Estimated by a model fitted to DFT

ML-estimated HSE run on alpha-quartz O2Si [P3221, No. 154], nearest-neighbor Fe(Si)–Na(Si) pair finished: binding energy E_b ((Fe(Si)-Na(Si))⁻¹ from Fe(Si)⁰ + Na(Si)⁻¹, positive means attraction) = 1.74 eV
ML-estimated HSE run on cubic In2O3, nearest-neighbor La(In)–Fe(i) pair finished: binding energy E_b ((La(In)-Fe(i))⁺³ from La(In)⁰ + Fe(i)⁺³, positive means attraction) = 0.16 eV
ML-HSE run on cubic diamond (C), nearest-neighbor F(C)–V(C) pair finished: binding energy E_b (Fermi energy at the conduction band edge, positive means attraction) = 2.86 eV
ML-estimated HSE run on alpha-Al2O3, nearest-neighbor Mo(Al)–Co(i) pair finished: binding energy E_b ((Mo(Al)-Co(i))⁻³ from Mo(Al)⁻² + Co(i)⁻¹, positive means attraction) = 1.41 eV
surrogate HSE run on MgO [Fm-3m], Na on Mg's site next to interstitial K finished: binding energy E_b (neutral defects, positive means attraction) = 6.8 eV
ML-predicted HSE run on AlN, nearest-neighbor C(Al)–K(i) pair finished: binding energy E_b (neutral defects, positive means attraction) = 3.45 eV
ML-predicted HSE run on beta-N4Si3, nearest-neighbor Ga(Si)–Sn(Si) pair finished: binding energy E_b ((Ga(Si)-Sn(Si))⁻³ from Ga(Si)⁻¹ + Sn(Si)⁻², positive means attraction) = -0.9 eV
estimated HSE run on 4H-CSi, nearest-neighbor Ga(Si)–N(i) pair finished: binding energy E_b ((Ga(Si)-N(i))⁰ from Ga(Si)⁻¹ + N(i)⁺¹, positive means attraction) = 0.85 eV
estimated HSE run on HfO4Zr [Pc, No. 7], nearest-neighbor Ba(Zr)–Y(Zr) pair, an ordered alloy finished: binding energy E_b (neutral defects, positive means attraction) = 0.41 eV
ML-estimated HSE run on zinc-blende GaAs [F-43m], S on As's site next to interstitial Cr finished: binding energy E_b ((S(As)-Cr(i))⁰ from S(As)⁺¹ + Cr(i)⁰ + e⁻, positive means attraction) = 0.35 eV
ML-estimated HSE run on GaN, nearest-neighbor Cl(N)–Li(Ga) pair finished: binding energy E_b ((Cl(N)-Li(Ga))⁺¹ from Cl(N)⁺² + Li(Ga)⁻¹, positive means attraction) = 2.12 eV
estimated HSE run on InP, nearest-neighbor Ba(In)–W(In) pair finished: binding energy E_b ((Ba(In)-W(In))⁺² from Ba(In)⁻¹ + W(In)⁺³, positive means attraction) = 1.01 eV
ML-HSE run on zinc-blende GeSi, nearest-neighbor Au(Ge)–Sn(Ge) pair, an ordered alloy finished: binding energy E_b ((Au(Ge)-Sn(Ge))⁺¹ from Au(Ge)⁺¹ + Sn(Ge)⁰, positive means attraction) = 0.13 eV
surrogate HSE run on zinc-blende GaSb [F-43m], Mg on Ga's site next to interstitial Co finished: binding energy E_b (Fermi energy at mid-gap, positive means attraction) = 0.4 eV
estimated HSE run on wurtzite ZnO [P63mc], Li on Zn's site next to Te on O's site finished: binding energy E_b ((Li(Zn)-Te(O))⁰ from Li(Zn)⁻¹ + Te(O)⁺¹, positive means attraction) = 1.38 eV
ML-predicted HSE run on monoclinic HfO2 [P21/c, No. 14], nearest-neighbor Br(O)–C(O) pair finished: binding energy E_b (Fermi energy at mid-gap, positive means attraction) = 0.82 eV
ML-predicted HSE run on β-Ga2O3, substitutional Ca on the Ga site next to a vanadium interstitial finished: binding energy E_b ((Ca(Ga)-vanadium(i))⁺¹ from Ca(Ga)⁻¹ + vanadium(i)⁺², positive means attraction) = 0.99 eV
ML-HSE run on rhombohedral LaAlO3 [R-3c], vacancy of O next to interstitial Li finished: binding energy E_b ((V(O)-Li(i))⁺¹ from V(O)⁰ + Li(i)⁺¹, positive means attraction) = 0.77 eV
ML-estimated HSE run on 2H-WS2 [P63/mmc], Ga on W's site next to interstitial Be finished: binding energy E_b (neutral defects, positive means attraction) = 3.45 eV
ML-HSE run on zinc-blende AlAs [F-43m], In on Al's site next to interstitial F finished: binding energy E_b ((In(Al)-F(i))⁺¹ from In(Al)⁰ + F(i)⁺¹, positive means attraction) = -0.02 eV
estimated HSE run on monoclinic ZrO2 [P21/c], Sc on Zr's site next to interstitial Ni finished: binding energy E_b ((Sc(Zr)-Ni(i))⁺¹ from Sc(Zr)⁻¹ + Ni(i)⁺², positive means attraction) = 0.75 eV
ML-estimated HSE run on Ge, nearest-neighbor Si(Ge)–K(i) pair finished: binding energy E_b (Fermi energy at the conduction band edge, positive means attraction) = 0.03 eV
ML-estimated HSE run on 2H-MoS2 [P63/mmc, No. 194], nearest-neighbor C(S)–Li(Mo) pair finished: binding energy E_b ((C(S)-Li(Mo))⁻² from C(S)⁻¹ + Li(Mo)⁻¹, positive means attraction) = 0.89 eV
ML-HSE run on Si, nearest-neighbor Ge(Si)–Pd(Si) pair finished: binding energy E_b (neutral defects, positive means attraction) = 0.1 eV